Surrogate-model predictions

[surrogate r2SCAN+rVV10] cubic Nb₃Sn (100) on monoclinic HfZrO₄ (001) [ferroelectric hafnia (100)] (remark: this method failed a lab check: work of separation): work of separation = 2.4 J/m²